A fitted model's guesses for materials that may not exist (not simulated directly).

According to ML-DFT (r2SCAN), Ru3Al2Te (space group P4/nmm) has a plasma frequency of 4.11 eV. At the ML-DFT (r2SCAN) level, triclinic CoY₂ (space group P1) shows a plasma frequency of 1.33 eV. At the ML-DFT (r2SCAN) level, tetragonal AgAu₄CuPd₂ (space group P4/mmm) shows a plasma frequency of 6.75 eV. According to ML-DFT (r2SCAN), tetragonal Ca₁₄PtSr (space group P4/mmm) has a plasma frequency of 2.93 eV. At the ML-DFT (r2SCAN) level, orthorhombic Ca₁₅Ir₃Pt₇Si₁₃ (space group Imm2) shows a plasma frequency of 2.40 eV. At the ML-DFT (r2SCAN) level, trigonal Au₁₂Be₄Cu₄ErSc₃ (space group P3m1) shows a plasma frequency of 4.22 eV. At the ML-DFT (r2SCAN) level, tetragonal Al₂Ni₅Zr (space group I4/mmm) shows a plasma frequency of 3.32 eV. At the ML-DFT (r2SCAN) level, monoclinic Ag₂KS₄Tb (space group Cm) shows a plasma frequency of 2.59 eV. According to ML-DFT (r2SCAN), hexagonal Bi₃InY₅ (space group P6₃/mcm) has a plasma frequency of 2.20 eV. At the ML-DFT (r2SCAN) level, orthorhombic Hf₂Ir₅Si₃ (space group Cmc2₁) shows a plasma frequency of 2.09 eV. According to ML-DFT (r2SCAN), triclinic Fe₅In₂Zn₄ (space group P-1) has a plasma frequency of 4.08 eV. According to ML-r2SCAN+rVV10, BaSrZnGa (space group R3m) has a plasma frequency of 2.60 eV. According to ML-DFT (r2SCAN), tetragonal Ir₂Si₂U (space group I4/mmm) has a plasma frequency of 2.61 eV. According to ML-DFT (r2SCAN), tetragonal Fe₁₂Ge₁₅Mn₅Sc₄V₄ (space group P4/mmm) has a plasma frequency of 2.01 eV. At the ML-DFT (r2SCAN) level, CaNi6Ge4 (space group P-6m2) shows a plasma energy in r2SCAN of 3.35 eV. According to an ML model of the bands' velocities (r2SCAN, with PBEsol's spin-orbit correction), tetragonal O₉RaTa₇ (space group P4/mmm) has a plasma energy in r2SCAN of 3.00 eV.